Calculated results with some random noise added

Compound & Space group & System & Functional & Result \\
\hline
AlN & P63mc & Zn migration by the interstitial mechanism, wurtzite, charge 0 & approximate r²SCAN & E$_{mig}$ within the (0 0 1) plane 0.8 eV \\
diamond-cubic Si & - & vacancy-assisted diffusion of substitutional Sb on Si sites, 1- charge state & approximate HSE & 3D migration energy barrier E$_{m}$ 1.63 eV \\
ZrO2 & P21/c & Au migration by the interstitial mechanism, monoclinic, charge +3 & approximate HSE & E$_{mig}$ within the (1 0 0) plane 3.49 eV \\
bixbyite Sc$_{2}$O$_{3}$ & - & vacancy-assisted diffusion of substitutional N on O sites, 1- charge state & approximate r²SCAN & 3D migration energy barrier E$_{m}$ 2.57 eV \\
zinc-blende ZnTe & - & As hopping between interstitial positions, 1+ charge state & approximate r²SCAN & 3D migration energy barrier E$_{m}$ 0.79 eV \\
Rh & Fm-3m & Sn migration by the vacancy mechanism, fcc, on Rh's site, paired with a vacancy of Rh & approximate r²SCAN & 3D migration energy barrier E$_{m}$ 2.3 eV \\
Y3Al5O12 & Ia-3d & vanadium migration by the interstitial mechanism, garnet, charge +2, unpaired electrons: 3 & approximate HSE & 3D migration energy barrier E$_{m}$ 1.32 eV \\
rutile TiO$_{2}$ & - & Au hopping between interstitial positions, 1+ charge state & approximate r²SCAN & ΔE$_{m}$ ([0 0 1] direction) 0.78 eV \\